formula  space group  functional  result
PdRbZn  Pmma, orthorhombic  ML-r2SCAN+rVV10 and r2SCAN  strongest infrared line's intensity 101 km/mol
AgGa$_{4}$Ti$_{5}$  P4/mmm, tetragonal  ML-r2SCAN meta-GGA  states at Fermi level 0.56 per eV per atom